Estimated by a model fitted to DFT

ML-r2SCAN+rVV10 predicts that Cu3Au(100) (Pm-3m) covered by LaCu2(0001) (P6/mmm) has an ideal work of separation of 3.1 J m-2.